Properties predicted by machine learning for real and hypothetical materials (not calculations).

(010) CoP4O10·4H2O surface (space group P-1), from the bulk band edges by ML-HSE06 → ionization energy 7.52 eV
trigonal tellurium(10-10) on an orthorhombic calcium orthostannate (101) substrate, coincidence cell 2 by ML-r²SCAN+rVV10 with HSE06 band edges → valence offset (film less substrate) 2.57 eV
NbTlK3O3F3 (space group R3c) by ML-r²SCAN+rVV10 → bulk modulus 41.5 GPa
Ga2MgSiN4 (space group I-42m), Ti replacing Si (Ti_Si) by ML-r²SCAN with HSE06 band edges (remark: further charges may be stable) → transition level above valence band (0/-1) 4.23 eV
AlPtBa2N (space group P4/mmm) by ML-HSE06 → predicted band gap 0.00 eV
amorphous Sb19Hf21Se56S4 by ML-r2SCAN (remark: a learned potential made the glass) → static dielectric constant 22.7
Ag host with Na solute at T = 550 K by ML-r2SCAN → free energy of segregation to grain boundaries -0.26 eV
amorphous Sb16Si10Se74 by ML-HSE06 (remark: a learned potential made the glass) → predicted gap without tail states 1.90 eV